# Properties predicted by machine learning (not first-principles results)

## Al3Cu6Li (P21/m)
ML-DFT (r2SCAN) results
predicted E_gap: 0.00 eV

## CuAu(101) bonded to BN(0001) (layered boron nitride structure)
ML-r²SCAN+rVV10 with HSE06 band edges results
n-type SBH: 3.53 eV